Surrogate-model predictions

Pt3Ge(112) on a Zr5Si3(10-10) substrate
functional: estimated r2SCAN+rVV10
work of separation: 4.78 J/m²

V3Si(110) on a Nb(110) substrate
functional: estimated r2SCAN+rVV10
work of separation: 4.75 J/m²

KErTe2(10-14) on a Si(110) substrate
functional: estimated r2SCAN+rVV10
work of separation: 0.81 J/m²

Y4C5(100) on a Fe4N(100) substrate
functional: estimated r2SCAN+rVV10
work of separation: 2.28 J/m²

I41md NbP(001) on P63/mmc Lu(0001)
functional: estimated r2SCAN+rVV10
work of separation: 3.9 J/m²

CuBr(110) on a SnSe2(0001) substrate
functional: estimated r2SCAN+rVV10
work of separation: 0.18 J/m²

RuAl(110) on Sr-ended SrMoO3(001) (cubic perovskite structure)
functional: estimated r2SCAN+rVV10
remark: this method has passed no lab check, and failed one on pairs that react
work of separation: 1.21 J/m²

KrF2(112) on a PbF4(001) substrate
functional: estimated r2SCAN+rVV10
work of separation: 0.24 J/m²